These notes report only estimates from a machine-learned model of what the named methods would give, not calculations or measurements. Some random noise has been added.

For an interstitial lithium atom at the buried interface of Yb3Ge5-covered silicon(111) (remark: an idealized interface), the segregation energy at the ML-estimated DFT (r2SCAN) level of theory is about 0.38 eV.
With ML-estimated DFT (r2SCAN), the segregation energy for an interface between Er5Si3 and germanium(111) containing one platinum atom in an interstitial position (remark: an idealized interface) is -2.8 eV.
The entry for carbon at a site normally held by Ge at the junction of osmium (hcp) and germanium(100) (remark: an idealized interface) records the ML-estimated DFT (r2SCAN) segregation energy (negative when the best interface site is more stable than a site inside the semiconductor) as -1.53 eV.
For an extra cobalt atom between lattice sites at the BaGe6 (relaxed from COD 4341768)/silicon(110) interface (remark: an idealized interface), we find the ML-estimated DFT (r2SCAN) bulk-to-interface transfer energy (dopant energy at the best interface site minus that in the semiconductor) to be about -1.3 eV.
What does ML-estimated DFT (r2SCAN) give for the segregation energy (negative when the best interface site is more stable than a site inside the semiconductor) of a single lithium interstitial placed at the amorphous silica-on-silicon(100) interface (remark: an idealized interface; a learned potential made the glass)? -1.02 eV.
Entry for substitutional carbon on the Si site where copper disulfide meets silicon(110) (remark: an idealized interface): ML-estimated DFT (r2SCAN) interface segregation energy = -0.63 eV.
ML-estimated DFT (r2SCAN) | zinc occupying one Si site at an interface site in the tungsten (bcc)/silicon(110) stack (remark: an idealized interface) | segregation energy per dopant atom | about -1.20 eV
Note on the zirconium digermanide/silicon(100) interface with substitutional bismuth (remark: an idealized interface): interface segregation energy (lowest-energy interface site minus semiconductor bulk site) with ML-estimated DFT (r2SCAN) is -1.4 eV.
As for the diplatinum silicide (ThH2 type)/silicon(110) heterointerface hosting tin at a site normally held by Si (remark: an idealized interface), the segregation energy (final minus initial energy as the dopant leaves the semiconductor interior for the best interface site) with ML-estimated DFT (r2SCAN) comes out at -0.4 eV.
Our ML-estimated DFT (r2SCAN) estimate of the segregation energy (best interface site versus semiconductor bulk, negative values favour pile-up) for a single manganese interstitial at the buried interface of scandium antimonide-covered silicon(100) (remark: an idealized interface) is -1.6 eV.
The predicted segregation energy per atom (most stable interface position minus a position inside the semiconductor) for Sc5Si3 on germanium(100) with the nickel interstitial at the interface (remark: an idealized interface), using ML-estimated DFT (r2SCAN), is about -1.94 eV.
Note on the bismuth-on-Si substitution at the interface of rhenium on SiGe(110) (remark: an idealized interface): segregation energy per atom (most stable interface position minus a position inside the semiconductor) with ML-estimated DFT (r2SCAN) is about -1.11 eV.
If ML-estimated DFT (r2SCAN) is used for an extra palladium atom between lattice sites placed at the amorphous silica-on-SiGe3(001) interface (remark: an idealized interface; a learned potential made the glass), the resulting solute segregation energy (energy with the dopant at its preferred interface site less that with it in the semiconductor) is about -1.0 eV.
Within the ML-estimated DFT (r2SCAN) approximation, the dopant segregation energy (best interface site relative to the semiconductor interior, negative if the interface is preferred) for the Ru_i defect at the plane of contact between pentavanadium trisilicide and SiGe(100) (remark: an idealized interface) takes the value -2.86 eV.
